Machine-learning estimates for known or invented materials

crystal; method; remark; Schottky barrier Φp [eV]
CoSi₂ on top of H-terminated diamond(111); ML-r2SCAN with HSE06 band edges; this method failed a lab check; 0.42
Ca₅Au₃ on top of AlN(0001); ML-r2SCAN with HSE06 band edges; this method failed a lab check; 3.30
TaIr on top of O-terminated diamond(100); ML-r2SCAN with HSE06 band edges; this method failed a lab check; 2.12
IrGa on top of GaAs(100); ML-r2SCAN with HSE06 band edges; this method failed a lab check; 0.57
Ta₅B₆ on top of GaN(0001̄); ML-r2SCAN with HSE06 band edges; this method failed a lab check; 2.57
Zr₂Cu on top of ZnO(0001); ML-r2SCAN with HSE06 band edges; this method failed a lab check; 2.98
Ti₂Ga₃ on top of diamond(100); ML-r2SCAN with HSE06 band edges; this method failed a lab check; 1.36
ZrMo₂ on top of Si(100), with interfacial Cl; ML-r2SCAN with HSE06 band edges; this method failed a lab check; 0.78
Ca₅Ge₃ on top of ZnO(0001̄); ML-r2SCAN with HSE06 band edges; this method failed a lab check; 2.35
VAu₂ on top of InP(110); ML-r2SCAN with HSE06 band edges; this method failed a lab check; 0.96
YAu on top of c-BN(110); ML-r2SCAN with HSE06 band edges; this method failed a lab check; 3.20
LaSn₃ on top of ZnSe(001); ML-r2SCAN with HSE06 band edges; this method failed a lab check; 1.71
ScNiSi on top of Si(110), with interfacial Te; ML-r2SCAN with HSE06 band edges; this method failed a lab check; 0.87
Pd₂Ga on top of Cd₂SeTe(001); ML-r2SCAN with HSE06 band edges; this method failed a lab check; 0.96
LaGa₂ on top of BP(001); ML-r2SCAN with HSE06 band edges; this method failed a lab check; 1.06
FeNi on top of 3C-SiC(110); ML-r2SCAN with HSE06 band edges; this method failed a lab check; 1.59
HfH₂ on top of Ge(110); ML-r2SCAN with HSE06 band edges; this method failed a lab check; 0.15
TaB2 on Si(110); ML-r2SCAN with HSE06 band edges; this method failed a lab check; 0.64
CuTe on top of AlAs(001); ML-r2SCAN with HSE06 band edges; this method failed a lab check; 1.00
Zr₃Si₂ on top of InP(100); ML-r2SCAN with HSE06 band edges; this method failed a lab check; 1.03
Ta₂AlC on top of GaAs(100); ML-r2SCAN with HSE06 band edges; this method failed a lab check; 0.80
WIr on top of Ge(100); ML-r2SCAN with HSE06 band edges; this method failed a lab check; 0.03
TiGa3 on ZnO(10-10); ML-r2SCAN with HSE06 band edges; this method failed a lab check; 2.83
TaNi₂Ga on top of GaAs(110); ML-r2SCAN with HSE06 band edges; this method failed a lab check; 0.71